| Compound | Theory | Remark | Unrelaxed work of separation [J/m²] |
|---|---|---|---|
| Ba3La in contact with a-ZrO2 | ML-r²SCAN | a learned potential made the glass | 3.21 |
| crystalline MoTaN2 in contact with a-Al2O3, with 7 interfacial O atoms per nm² | ML-r²SCAN | a learned potential made the glass | 3.49 |
| largely disordered CdPt on amorphous ZrO2 | ML-r²SCAN | a learned potential made the glass | 1.38 |
| Pd3N in contact with a-SiO2 | ML-r²SCAN | a learned potential made the glass | 0.43 |
| largely disordered Pt3Zr in contact with a-ZrO2, with 4.5 interfacial O atoms per nm² | ML-r²SCAN | a learned potential made the glass | 4.18 |
| TlAl in contact with a-ZrO2 | ML-r²SCAN | a learned potential made the glass | 1.27 |
| crystalline Sc3ZrN4 in contact with a-HfO2 | ML-r²SCAN | a learned potential made the glass | 2.12 |
| crystalline Zr3ScC4 in contact with a-ZrO2, with 4.5 interfacial O atoms per nm² | ML-r²SCAN | a learned potential made the glass | 3.95 |
| crystalline TaWN2 in contact with a-HfO2 | ML-r²SCAN | a learned potential made the glass | 1.36 |
| CoSr in contact with a-HfO2 | ML-r²SCAN | a learned potential made the glass | 2.34 |
| crystalline Zn3Ru in contact with a-HfO2 | ML-r²SCAN | a learned potential made the glass | 1.21 |
| CuAl in contact with a-Al2O3, with 7 interfacial O atoms per nm² | ML-r²SCAN | a learned potential made the glass | 3.47 |
| largely disordered MgNi on amorphous ZrO2 with 2 O/nm² between them | ML-r²SCAN | a learned potential made the glass | 3.84 |
| Lu3Hf on amorphous ZrO2 with 7 O/nm² between them | ML-r²SCAN | a learned potential made the glass | 4.35 |
| CoLu in contact with a-HfO2 | ML-r²SCAN | a learned potential made the glass | 3.38 |
| crystalline Mo3HfC4 in contact with a-ZrO2 | ML-r²SCAN | a learned potential made the glass | 1.83 |
| crystalline W3Ni in contact with a-ZrO2 | ML-r²SCAN | a learned potential made the glass | 3.15 |
| HfSi in contact with a-HfO2 | ML-r²SCAN | a learned potential made the glass | 2.54 |
| Zr3Ag in contact with a-HfO2 | ML-r²SCAN | a learned potential made the glass | 3.06 |
| MgPt in contact with a-HfSiO4 | ML-r²SCAN | a learned potential made the glass | 1.54 |
| Fe3Mo on amorphous ZrO2 | ML-r²SCAN | a learned potential made the glass | 2.58 |
| crystalline Mo3WN4 in contact with a-SiO2 | ML-r²SCAN | a learned potential made the glass | 0.99 |
| largely disordered BaW in contact with a-ZrO2 | ML-r²SCAN | a learned potential made the glass | 3.09 |
| Hf3Cd in contact with a-HfSiO4 | ML-r²SCAN | a learned potential made the glass | 1.81 |
| crystalline CdW in contact with a-Al2O3 | ML-r²SCAN | a learned potential made the glass | 1.59 |
| PtNi in contact with a-ZrO2 | ML-r²SCAN | a learned potential made the glass | 1.83 |
| Tl3Sn in contact with a-HfO2 | ML-r²SCAN | a learned potential made the glass | 0.30 |
| Ba3Mg in contact with a-HfO2 | ML-r²SCAN | a learned potential made the glass | 2.41 |
| Mo3Rh in contact with a-ZrO2 | ML-r²SCAN | a learned potential made the glass | 2.85 |
| BaMo in contact with a-Al2O3 | ML-r²SCAN | a learned potential made the glass | 2.13 |
| crystalline Nb3Cr in contact with a-Al2O3 | ML-r²SCAN | a learned potential made the glass | 3.06 |
| La3Si in contact with a-HfO2 | ML-r²SCAN | a learned potential made the glass | 3.13 |